Task: estimate the ML model of a dielectric-dependent hybrid with spin–orbit coupling result for the interface of KNb₀.₂₅Sb₀.₇₅O₃ with Sr₀.₅Ca₀.₅Zr₀.₇₅Ti₀.₂₅O₃, coherently strained to (001)-oriented LaScO₃ (remark: this method failed a lab check).
Answer: valence band discontinuity ΔEv (positive if higher in the first layer) -0.05 eV

Task: estimate the ML-r²SCAN+rVV10 result for non-crystalline Bi-Al-Zr-O (cation ratio Bi:Al:Zr = 69:16:15) (remark: a learned potential made the glass).
Answer: energy of formation ΔEf -1.99 eV atom⁻¹

Task: estimate the ML-r²SCAN+rVV10 with HSE06 band edges result for the cubic cadmium selenide (111)A/triclinic HZO(001) [baddeleyite (001)] heterojunction.
Answer: valence band discontinuity ΔEv (positive if higher in the film) 2.51 eV

Q: What does ML-r²SCAN with HSE06's shift give for non-crystalline Mg-doped SiO₂ (16 cation % Mg) (remark: a learned potential made the glass; this method failed a lab check)?
A: The predicted Tauc gap energy ET is 6.84 eV.

Q: What does ML-r²SCAN+rVV10 with HSE06 band edges give for Pnma SnS(100) on P-3m1 ZrSe2(0001)?
A: The valence band discontinuity ΔEv (positive if higher in the film) is 0.49 eV.

Task: estimate the ML-r²SCAN+rVV10 with HSE06 band edges result for Ge vacancy in Ag2HgGeTe3Se (Cm) (in the growth that favours it most) (remark: further charges may be stable).
Answer: midgap formation energy 1.70 eV

Task: estimate the ML-r2SCAN result for YCl₂F (C2/c) (temperature: 300 K).
Answer: κ_lat without phonon-isotope scattering 2.12 W/m·K

Q: What does ML-r²SCAN+rVV10 with HSE06 band edges give for nickel monoaluminide (110)/beryllium aluminate (100)?
A: The n-type Schottky barrier height is 4.79 eV.